Estimated by a model fitted to DFT

compound; symmetry; system; functional; remark; result
hafnon (hafnium silicate); -; complex of copper in an interstitial position and a beryllium atom occupying a silicon lattice site; ML-predicted hybrid DFT (HSE06); shallow levels aren't counted; (1−/3−) transition level above the valence band 6.82 eV
hexagonal lanthanum oxide; P-3m1, no. 164; complex of interstitial oxygen and a tantalum atom occupying a lanthanum lattice site; surrogate hybrid DFT (HSE06); shallow levels aren't counted; (1−/2−) double acceptor level above the valence band 4.71 eV
gallium nitride; -; complex of a selenium atom occupying a nitrogen lattice site and a fluorine atom occupying a nitrogen lattice site; ML-predicted hybrid DFT (HSE06); shallow levels aren't counted; (3+/1+) transition level above the valence band 1.95 eV
monoclinic ZrO2; P21/c; In on Zr's site next to interstitial Mn; surrogate hybrid DFT (HSE06); shallow levels aren't counted; (0/1−) acceptor level above the valence band 3.73 eV
cubic boron arsenide; -; complex of a nickel atom occupying a boron lattice site and a beryllium atom occupying a boron lattice site; estimated hybrid DFT (HSE06); shallow levels aren't counted; (0/1−) acceptor level above the valence band 0.59 eV
polar orthorhombic hafnium oxide; Pca2_1, no. 29; complex of hydrogen in an interstitial position and a selenium atom occupying an oxygen lattice site; ML-hybrid DFT (HSE06); shallow levels aren't counted; (3+/1+) transition level above the valence band 1.62 eV
θ-alumina; -; complex of iron in an interstitial position and a carbon atom occupying an oxygen lattice site; surrogate hybrid DFT (HSE06); shallow levels aren't counted; (2+/1+) double donor level above the valence band 2.13 eV
gallium arsenide; -; complex of a fluorine atom occupying an arsenic lattice site and an arsenic-on-gallium antisite defect; estimated hybrid DFT (HSE06); shallow levels aren't counted; (2+/0) transition level above the valence band 0.54 eV
bixbyite In2O3; Ia-3; interstitial Cl next to interstitial Fe; ML-predicted hybrid DFT (HSE06); shallow levels aren't counted; (2+/1+) double donor level above the valence band 2.1 eV
IGZO; P2/m, no. 10; complex of chromium in an interstitial position and a nitrogen atom occupying an oxygen lattice site, ordered alloy phase; surrogate hybrid DFT (HSE06); shallow levels aren't counted; (2+/1+) double donor level above the valence band 1.87 eV
wurtzite beryllium oxide; P6_3mc, no. 186; complex of a nitrogen atom occupying an oxygen lattice site and a nitrogen atom occupying an oxygen lattice site; ML-predicted hybrid DFT (HSE06); shallow levels aren't counted; (1−/2−) double acceptor level above the valence band 3.85 eV
monoclinic gallium oxide; -; complex of interstitial gallium and a germanium atom occupying a gallium lattice site; ML-estimated hybrid DFT (HSE06); shallow levels aren't counted; (2+/0) transition level above the valence band 4 eV
aluminum nitride; -; complex of a vacancy on the aluminum sublattice and a niobium atom occupying an aluminum lattice site; ML-predicted hybrid DFT (HSE06); shallow levels aren't counted; (1−/2−) double acceptor level above the valence band 4.62 eV
alpha-quartz SiO2; P3221; Se on O's site next to interstitial H; ML-estimated hybrid DFT (HSE06); shallow levels aren't counted; (1+/1−) transition level above the valence band 5.06 eV
magnesium oxide; -; complex of a vacancy on the oxygen sublattice and a carbon atom occupying an oxygen lattice site; surrogate hybrid DFT (HSE06); shallow levels aren't counted; (1+/0) donor level above the valence band 3.15 eV
sinoite (disilicon dinitride oxide); -; complex of a zirconium atom occupying a silicon lattice site and a phosphorus atom occupying a silicon lattice site; ML-predicted hybrid DFT (HSE06); shallow levels aren't counted; (1+/1−) transition level above the valence band 4.35 eV
antiferrodistortive strontium titanate; -; complex of a zinc atom occupying a strontium lattice site and an iron atom occupying a titanium lattice site; ML-estimated hybrid DFT (HSE06); shallow levels aren't counted; (1−/2−) double acceptor level above the valence band 3.08 eV
tetragonal germanium dioxide; -; complex of a sodium atom occupying a germanium lattice site and a beryllium atom occupying a germanium lattice site; estimated hybrid DFT (HSE06); shallow levels aren't counted; (1−/2−) double acceptor level above the valence band 1.55 eV
diamond cubic Si; Fd-3m; S on Si's site next to vanadium (V, which isn't a vacancy) on Si's site; ML-hybrid DFT (HSE06); shallow levels aren't counted; (1+/0) donor level above the valence band 0.95 eV
β-silicon nitride; P6_3/m, no. 176; complex of a sulfur atom occupying a nitrogen lattice site and a nitrogen-on-silicon antisite defect; ML-estimated hybrid DFT (HSE06); shallow levels aren't counted; (2−/3−) triple acceptor level above the valence band 4.94 eV
4H-SiC; P63mc; P on Si's site next to Pt on Si's site; ML-predicted hybrid DFT (HSE06); shallow levels aren't counted; (0/1−) acceptor level above the valence band 2.13 eV
C-type yttrium oxide; -; complex of sodium in an interstitial position and a lanthanum atom occupying an yttrium lattice site; ML-estimated hybrid DFT (HSE06); shallow levels aren't counted; (1+/0) donor level above the valence band 5.24 eV
gallium phosphide; -; complex of a vacancy on the gallium sublattice and a zirconium atom occupying a gallium lattice site; ML-predicted hybrid DFT (HSE06); shallow levels aren't counted; (0/1−) acceptor level above the valence band 0.5 eV
zinc-blende ZnS; F-43m; Ag on Zn's site next to Y on Zn's site; surrogate hybrid DFT (HSE06); shallow levels aren't counted; (1+/0) donor level above the valence band 0.28 eV
ordered Hf0.5Zr0.5O2; Pc, no. 7; complex of a strontium atom occupying a hafnium lattice site and a carbon atom occupying an oxygen lattice site, ordered alloy phase; ML-estimated hybrid DFT (HSE06); shallow levels aren't counted; (0/1−) acceptor level above the valence band 3.44 eV
indium phosphide; -; complex of a phosphorus-on-indium antisite defect and a carbon atom occupying an indium lattice site; ML-predicted hybrid DFT (HSE06); shallow levels aren't counted; (1+/1−) transition level above the valence band 1.34 eV
cubic Sc2O3; Ia-3; Mg on Sc's site next to interstitial Fe; ML-estimated hybrid DFT (HSE06); shallow levels aren't counted; (2+/1+) double donor level above the valence band 1.93 eV
zinc-blende Si0.5Ge0.5; -; complex of a vacancy on the germanium sublattice and a scandium atom occupying a silicon lattice site, ordered alloy phase; estimated hybrid DFT (HSE06); shallow levels aren't counted; (0/1−) acceptor level above the valence band 0.09 eV
2H-molybdenum disulfide; -; complex of hydrogen in an interstitial position and a barium atom occupying a molybdenum lattice site; ML-predicted hybrid DFT (HSE06); shallow levels aren't counted; (1+/0) donor level above the valence band 0.13 eV
cubic diamond (carbon); -; complex of sodium in an interstitial position and copper in an interstitial position; ML-predicted hybrid DFT (HSE06); shallow levels aren't counted; (2+/1+) double donor level above the valence band 1.96 eV